Machine-learning estimates, not calculations

ML-HSE06 predicts that a complex of Be on the Hf site and an extra, interstitial O atom in monoclinic HfO2 (remark: shallow levels aren't counted) has a position of the -1/-2 level above the VBM of 1.97 eV.